# Values estimated by a neural network for materials that may not exist (not simulated directly)

an ML model of a dielectric-dependent hybrid + SOC run on interface of Ba₀.₅Ca₀.₅Zr₀.₅Hf₀.₅O₃ with CaSnO₃, coherently strained to (001)-oriented PbSnO₃ (remark: this method failed a lab check) finished: conduction band offset ΔEc (positive if lower in Ba₀.₅Ca₀.₅Zr₀.₅Hf₀.₅O₃) = -1.52 eV
an ML model of a dielectric-dependent hybrid + SOC run on interface of KₓAg₁₋ₓNbO₃ (x = 0.5) with SrₓPb₁₋ₓTiO₃ (x = 0.5), coherently strained to (001)-oriented KTa₀.₇₅Nb₀.₂₅O₃ (remark: this method failed a lab check) finished: conduction band offset ΔEc (positive if lower in K₀.₅Ag₀.₅NbO₃) = 0.52 eV
an ML model of a dielectric-dependent hybrid + SOC run on interface of LaₓBi₁₋ₓInO₃ (x = 0.5) with Ba₀.₅Sr₀.₅Hf₀.₇₅Sn₀.₂₅O₃, coherently strained to (001)-oriented KTa₀.₇₅Nb₀.₂₅O₃ (remark: this method failed a lab check) finished: conduction band offset ΔEc (positive if lower in La₀.₅Bi₀.₅InO₃) = 1.19 eV
an ML model of a dielectric-dependent hybrid + SOC run on interface of β-Al₁.₅In₀.₂₅Ga₀.₂₅O₃ with β-Al₀.₇₅In₀.₅Ga₀.₇₅O₃, coherently strained to (001)-oriented β-Al₁.₅Ga₀.₅O₃ (remark: this method failed a lab check) finished: conduction band offset ΔEc (positive if lower in β-Al₁.₅In₀.₂₅Ga₀.₂₅O₃) = -0.95 eV
an ML model of a dielectric-dependent hybrid + SOC run on interface of LaScO₃ with Ba₀.₅Ca₀.₅Hf₀.₂₅Ti₀.₇₅O₃, coherently strained to (001)-oriented Ba₀.₅Pb₀.₅TiO₃ (remark: this method failed a lab check) finished: conduction band offset ΔEc (positive if lower in LaScO₃) = -2.72 eV
an ML model of a dielectric-dependent hybrid + SOC run on interface of LaScₓLu₁₋ₓO₃ (x = 0.25) with AgTaO₃, coherently strained to (001)-oriented SrSnO₃ (remark: this method failed a lab check) finished: conduction band offset ΔEc (positive if lower in LaSc₀.₂₅Lu₀.₇₅O₃) = -2.97 eV
an ML model of a dielectric-dependent hybrid + SOC run on interface of β-Ga₂O₃ with β-Al₀.₂₅In₀.₅Ga₁.₂₅O₃, coherently strained to (010)-oriented β-Al₀.₂₅Ga₁.₇₅O₃ (remark: this method failed a lab check) finished: conduction band offset ΔEc (positive if lower in β-Ga₂O₃) = -0.34 eV
an ML model of a dielectric-dependent hybrid + SOC run on interface of La₀.₅Y₀.₅Al₀.₅Sc₀.₅O₃ with PbSnₓTi₁₋ₓO₃ (x = 0.5), coherently strained to (001)-oriented AgTa₀.₂₅Nb₀.₇₅O₃ (remark: this method failed a lab check) finished: conduction band offset ΔEc (positive if lower in La₀.₅Y₀.₅Al₀.₅Sc₀.₅O₃) = -2.41 eV
an ML model of a dielectric-dependent hybrid + SOC run on interface of AgSbO₃ with AgNbO₃, coherently strained to (001)-oriented K₀.₅Ag₀.₅NbO₃ (remark: this method failed a lab check) finished: conduction band offset ΔEc (positive if lower in AgSbO₃) = 1.41 eV
an ML model of a dielectric-dependent hybrid + SOC run on interface of KNbO₃ with YInₓLu₁₋ₓO₃ (x = 0.5), coherently strained to (001)-oriented LaScO₃ (remark: this method failed a lab check) finished: conduction band offset ΔEc (positive if lower in KNbO₃) = 2.94 eV
an ML model of a dielectric-dependent hybrid + SOC run on interface of β-AlGaO₃ with β-(AlₓGa₁₋ₓ)₂O₃ (x = 0.75), coherently strained to (001)-oriented β-Al₀.₇₅Ga₁.₂₅O₃ (remark: this method failed a lab check) finished: conduction band offset ΔEc (positive if lower in β-AlGaO₃) = 0.39 eV
an ML model of a dielectric-dependent hybrid + SOC run on interface of KTaO₃ with CaₓPb₁₋ₓSnO₃ (x = 0.5), coherently strained to (001)-oriented NaSbO₃ (remark: this method failed a lab check) finished: conduction band offset ΔEc (positive if lower in KTaO₃) = 0.75 eV
an ML model of a dielectric-dependent hybrid + SOC run on interface of SrSnO₃ with KₓNa₁₋ₓSbO₃ (x = 0.5), coherently strained to (001)-oriented LaGaO₃ (remark: this method failed a lab check) finished: conduction band offset ΔEc (positive if lower in SrSnO₃) = -2.35 eV
an ML model of a dielectric-dependent hybrid + SOC run on interface of β-(AlₓIn₁₋ₓ)₂O₃ (x = 0.75) with β-Al₀.₅In₀.₂₅Ga₁.₂₅O₃, coherently strained to (2̄01)-oriented β-Ga₂O₃ (remark: this method failed a lab check) finished: conduction band offset ΔEc (positive if lower in β-Al₁.₅In₀.₅O₃) = -0.73 eV
an ML model of a dielectric-dependent hybrid + SOC run on interface of SrZrO₃ with SrSnO₃, coherently strained to (001)-oriented Sr₀.₅Pb₀.₅ZrO₃ (remark: this method failed a lab check) finished: conduction band offset ΔEc (positive if lower in SrZrO₃) = -2.03 eV
an ML model of a dielectric-dependent hybrid + SOC run on interface of β-AlₓIn₁₋ₓGaO₃ (x = 0.75) with β-Al₁.₅In₀.₂₅Ga₀.₂₅O₃, coherently strained to (001)-oriented β-AlGaO₃ (remark: this method failed a lab check) finished: conduction band offset ΔEc (positive if lower in β-Al₀.₇₅In₀.₂₅GaO₃) = 0.47 eV